Within ML-r²SCAN, BaBiO3 (barium bismuthate) in No. 14 (remark: without LO-TO splitting) is found to have a highest-frequency Γ mode without LO–TO splitting of 539 cm⁻¹. Within ML-r2SCAN+U, Na4SnTe3 in Cc (remark: without LO-TO splitting) is found to have a highest-frequency Γ mode without LO–TO splitting of 197 cm⁻¹.